Neural-network predictions for known or invented materials (not calculations):

[ML-r2SCAN] amorphous Si46Ta33Mg17Co4 oxynitride with 17% N (remark: a learned potential made the glass): energy of formation per atom = -2.55 eV atom⁻¹
[ML-r2SCAN] Sc3ZrSi4O13N in C2/m: elastic shear modulus = 82 GPa
[ML-r2SCAN+U] NiCuO2 in P42/mmc: elastic shear modulus = 41.1 GPa
[ML-r2SCAN+rVV10] rhombohedral GeTe(11-20) on wurtzite-derived Mg2PN3(100) (remark: this method failed a lab check): ideal work of separation (W_sep) = 0.63 J m⁻²